{"formula": "non-crystalline indium silicon titanium oxide (Si/(In+Si+Ti) = 0.28, Ti/(In+Si+Ti) = 0.11)", "xc": "ML-r2SCAN+rVV10", "remark": "a learned potential made the glass", "mass density (ρ) [g cm⁻³]": 5.31}
{"formula": "Bi3Sn2Sc", "sg": "C2/m, No. 12", "xc": "ML-r2SCAN+rVV10", "unscreened plasma frequency [eV]": 4.02}
{"formula": "SrMg2P2O8", "sg": "R-3, No. 148", "case": "neutral Mg vacancy, magnesium-rich environment", "xc": "ML-r2SCAN+U", "formation energy [eV]": 10.15}
{"formula": "crystalline TiIrC2 on a-Al2O3", "xc": "ML-DFT-r2SCAN", "remark": "a learned potential made the glass; this method failed a lab check", "effective metal work function [eV]": 4.51}
{"formula": "MgHf3N4", "sg": "Pm-3m", "xc": "ML-DFT-r2SCAN", "B0 [GPa]": 260}
{"formula": "TaSrNa5As4", "sg": "Cc, No. 9", "xc": "ML-DFT-r2SCAN", "effective mass of holes [m_0]": 2.11}
{"formula": "non-crystalline P-W-Ir-Co (23 at.% W, 18 at.% Ir and 13 at.% Co, balance P)", "xc": "ML-DFT-r2SCAN", "remark": "a learned potential made the glass", "energy of formation ΔEf [eV per atom]": -0.19}
{"formula": "Ga2Ba6SO12", "sg": "Fmmm, No. 69", "xc": "ML-r2SCAN+rVV10", "estimated Eg [eV]": 2.79}